formula	space group	method	result
K₂RbReO₅	Pm, #6	ML-DFT (r2SCAN)	ε∞ 2.83
Ra₂ScCl₇	P2₁, #4	ML-r2SCAN+rVV10	effective hole mass 5.1 m_0